Learned estimates of DFT results (not first-principles results):

[ML-DD-RSH-CAM] CaGdF₅ in #15, V_F center (remark: further charges may be stable): transition level ε(0/−1) measured from the VBM = 9.34 eV
[ML-DFT-HSE06] Ba2B4Se13 in P21/c, F on Se's site (remark: further charges may be stable): transition level ε(0/−1) measured from the VBM = 0.79 eV